Neural-network predictions for real and hypothetical materials (not first-principles results):

[ML-r2SCAN+rVV10] amorphous Mg80Si14Ti6 oxide (remark: a learned potential made the glass): formation energy = -2.97 eV per atom
[ML-r2SCAN] BiIr2VLuAs [P-4m2], temperature: 300: isotope-pure κph at T = 300 K, averaged over directions (BTE, r2SCAN) = 6.5 W m-1 K-1